Estimated by a model fitted to DFT

{"formula": "4H-silicon carbide", "case": "Be_C–B_C pair", "xc": "ML-hybrid DFT (HSE06)", "remark": "shallow levels aren't counted", "(0/-) CTL below the CBM [eV]": 2.1}
{"formula": "cubic Y2O3", "sg": "Ia-3", "case": "C on O's site next to Si on Y's site", "xc": "ML-hybrid DFT (HSE06)", "remark": "shallow levels aren't counted", "(3+/2+) CTL below the CBM [eV]": 2.42}
{"formula": "alpha-quartz silicon dioxide", "sg": "P3₂21, No. 154", "case": "Hᵢ–Ga_Si pair", "xc": "ML-hybrid DFT (HSE06)", "remark": "shallow levels aren't counted", "(0/2-) CTL below the CBM [eV]": 1.34}